ML estimates (not calculations)

ML-r2SCAN+U predicts that Y14Cu3Ni5As2O48 [P2] has a compression modulus of 155 GPa.
ML-r2SCAN+rVV10 gives Zn3Ca2CdSb3 [Imm2] a compression modulus of 51 GPa.
ML-r2SCAN+rVV10 predicts that InHg$_3$AgTeS$_4$ [P1, no. 1] has a compression modulus of 51 GPa.
ML-r²SCAN predicts that CsHfAsSe [P-6] has a compression modulus of 45 GPa.